Surrogate-model predictions for real and hypothetical materials:

compound  space group  case  method  formation energy of a pair of neighbouring anti-site defects [eV]
orthorhombic AlMnSc  Imma  Al and Mn on each other's sites, charge: 0  ML-r2SCAN meta-GGA  0.06